RbPdSe (C2/m), neutral Se vacancy, Se-rich
functional: ML-r2SCAN
formation energy: 2.89 eV

Cu2TaSi (Fm-3m, No. 225), point defect V_{Ta}^{0}, tantalum chemical potential at its upper limit
functional: ML-r2SCAN
formation energy: -0.41 eV

Cu11As6O26 (P-1, No. 2), point defect V_{As}^{0}, arsenic chemical potential at its upper limit
functional: ML-r2SCAN
formation energy: 7.32 eV

Mg6Ga2Ge2S5 (R-3m, No. 166), point defect V_{S}^{0}, sulfur chemical potential at its upper limit
functional: ML-r²SCAN+rVV10
formation energy: 4.88 eV